Output of a DFT surrogate (not simulated directly)

| Formula | Space group | Case | Method | Remark | Result |
|---|---|---|---|---|---|
| tetragonal Nb₂Ir₂InSb | I4̄2d | - | ML-HSE06 | - | estimated band gap 1.0 eV |
| monoclinic GaNbO₄ (gallium orthoniobate) | C2/m | Cl(O) defect | ML-HSE06 | further charges may be stable | donor level (1+/0) above E_v 4.0 eV |